Approximate values from a learned model (not simulated directly)

AlNi2SbTi2 in I-42d was studied in ML-r2SCAN with spin–orbit coupling, where its k-linear conduction-band spin-splitting coefficient equals 0.1003 eV Å.
ZnP2Cl in P21/c was studied in ML-r2SCAN with spin–orbit coupling, where its k-linear conduction-band spin-splitting coefficient equals 0.0000 eV Å.
Within ML-r2SCAN with spin–orbit coupling, As2Ca6Ga3S15Sb in P-1 is found to have a k-linear conduction-band spin-splitting coefficient of 0.0000 eV Å.
Within ML-r2SCAN with spin–orbit coupling, LiMo2O8Y in P-1 is found to have a k-linear conduction-band spin-splitting coefficient of 0.0000 eV Å.
Within ML-r2SCAN with spin–orbit coupling, AsBaMgSbSr in Cmc2_1 is found to have a k-linear conduction-band spin-splitting coefficient of 0.1225 eV Å.
Within ML-r2SCAN with spin–orbit coupling, F22Nb2Xe5Zn in Fmmm is found to have a k-linear conduction-band spin-splitting coefficient of 0.0000 eV Å.
Within ML-r2SCAN with spin–orbit coupling, KMg2N2Na in P4mm is found to have a k-linear conduction-band spin-splitting coefficient of 0.0666 eV Å.
C10H8Hf3ClN2O4S2 in C2/c was studied in ML-r2SCAN with spin–orbit coupling, where its k-linear conduction-band spin-splitting coefficient equals 0.0000 eV Å.
Cl5Cs3Pd in Pmc2_1 was studied in ML-r2SCAN with spin–orbit coupling, where its k-linear conduction-band spin-splitting coefficient equals 0.0533 eV Å.
Within ML-r2SCAN with spin–orbit coupling, C12H8N2Zn4S in C2/c is found to have a k-linear conduction-band spin-splitting coefficient of 0.0000 eV Å.
Al2Ba3MoO9 in P-3m1 was studied in ML-r2SCAN with spin–orbit coupling, where its k-linear conduction-band spin-splitting coefficient equals 0.0000 eV Å.
Within ML-r2SCAN with spin–orbit coupling, Cs5PtRbTe2 in Pm is found to have a k-linear conduction-band spin-splitting coefficient of 0.1131 eV Å.
F7O4Y5 in P2_1/c was studied in ML-r2SCAN with spin–orbit coupling, where its k-linear conduction-band spin-splitting coefficient equals 0.0000 eV Å.
Ag3As4Cs8K in C2/m was studied in ML-r2SCAN with spin–orbit coupling, where its k-linear conduction-band spin-splitting coefficient equals 0.0000 eV Å.
CrNbO4 in Pbcn was studied in ML-r2SCAN with spin–orbit coupling, where its k-linear conduction-band spin-splitting coefficient equals 0.0000 eV Å.
Ca2O5Te2 in P2_1/c was studied in ML-r2SCAN with spin–orbit coupling, where its k-linear conduction-band spin-splitting coefficient equals 0.0000 eV Å.
Within ML-r2SCAN with spin–orbit coupling, HfInAl2Cl8 in R-3 is found to have a k-linear conduction-band spin-splitting coefficient of 0.0000 eV Å.
Within ML-r2SCAN with spin–orbit coupling, H7N3O9 in Cc is found to have a k-linear conduction-band spin-splitting coefficient of 0.0293 eV Å.
AlGaO6Y2 in C2/m was studied in ML-r2SCAN with spin–orbit coupling, where its k-linear conduction-band spin-splitting coefficient equals 0.0000 eV Å.
P2Pb3Ra2S5Se3 in C2 was studied in ML-r2SCAN with spin–orbit coupling, where its k-linear conduction-band spin-splitting coefficient equals 0.4841 eV Å.
Within ML-r2SCAN with spin–orbit coupling, Ba5O11Ta2 in C2/c is found to have a k-linear conduction-band spin-splitting coefficient of 0.0000 eV Å.
Be3Cl7Na in C2/m was studied in ML-r2SCAN with spin–orbit coupling, where its k-linear conduction-band spin-splitting coefficient equals 0.0000 eV Å.
Within ML-r2SCAN with spin–orbit coupling, SrRuVO6 in P3 is found to have a k-linear conduction-band spin-splitting coefficient of 0.0809 eV Å.
As2BaF8 in C2/m was studied in ML-r2SCAN with spin–orbit coupling, where its k-linear conduction-band spin-splitting coefficient equals 0.0000 eV Å.